Surrogate-model predictions

Compound  Functional  Remark  Work of separation [J/m²]
fcc Al(100)/tetragonal MgF<sub>2</sub>(110) interface  ML-estimated r²SCAN+rVV10  this method failed a lab check: work of separation  0.46